Predictions of a model fitted to DFT for materials that may not exist (not simulated directly):

film of CaGe on InGaP$_{2}$(110) | ML-r2SCAN | areal energy density of the interface: -0.3 J/m²